compound, space group, functional, "absorption cross section per particle volume (C_abs/V) for a small sphere immersed in water, 700 to 1350 nm [μm²/μm³]"
Y2CdSi2, P4/mbm, ML-r2SCAN, 5.16
Ga7Mo, #65, ML-r2SCAN, 3.20
AuCaGe2SSr, #69, ML-r2SCAN, 7.44
Ga3RuSc3Sn2, #189, ML-r2SCAN, 3.94
Ba4Bi5GaLaZn2, #107, ML-r2SCAN+rVV10, 4.52
Ir5Mg2Sr, #71, ML-r2SCAN, 3.85
BaCuGe3Na, #69, ML-r2SCAN, 7.18
P2Pd2Y, #139, ML-r2SCAN, 6.90
Fe4UZn, #216, ML-r2SCAN, 3.84
Co8Ni23Ru, P-62m, ML-r2SCAN, 3.53
Ge2Mn9Sn, #123, ML-r2SCAN, 5.03
BiCa2Ge3Zn4, #191, ML-r2SCAN, 4.90